Surrogate-model predictions

estimated HSE06 predicts that a single N interstitial paired with the Cr_i defect at nearest-neighbour distance in α-GaN has a binding energy of the complex formed via Cr_i(+1) + N_i(-1) → Cr_i–N_i(0) of 2.02 eV. ML-predicted HSE06 predicts that the Li interstitial next to C at a site normally held by Hf in monoclinic HfO2 has a fixed-charge binding energy for C_Hf(+3) + Li_i(+1) → C_Hf–Li_i(+4) of 0.55 eV. ML-HSE06 predicts that a nearest-neighbor pair of an Y atom occupying an In site and P on the In site in bixbyite In2O3 has a binding energy (positive if they attract) (Fermi level at the conduction band's bottom) of 0.32 eV. estimated HSE06 gives the W_Zr substitutional defect and Al on the Zr sublattice on neighbouring sites in Hf0.5Zr0.5O2 in hafnia's polar orthorhombic form, with Hf and Zr in alternate (001) planes a binding energy of the +1 complex of 0.64 eV. estimated HSE06 predicts that Pd substituting for Si in the first coordination shell of substitutional P on the Si site in silicon has a binding energy (positive if they attract) (between neutral defects) of 1.14 eV. ML-predicted HSE06 predicts that a Cr_i interstitial beside yttrium at a zirconium site in monoclinic ZrO2 has an energy lowering upon pairing, Y_Zr(-1) + Cr_i(-1) → Y_Zr–Cr_i(-2) of 0.02 eV. ML-HSE06 predicts that the nearest-neighbour configuration of a single C vacancy and one P atom in place of a host Si atom in 3C-SiC has a binding energy for P_Si(+1) + v_C(0) + e⁻ → P_Si–v_C(0) of 1.38 eV. ML-predicted HSE06 predicts that P on Si's site next to Y on Si's site in α-quartz SiO2 (space group P3221) has a charge-conserving binding energy for P_Si(+1) + Y_Si(-1) → P_Si–Y_Si(0) of 1.63 eV.